Lab notebook, p. 12: MgGeS3, ML-estimated band gap = 2.68 eV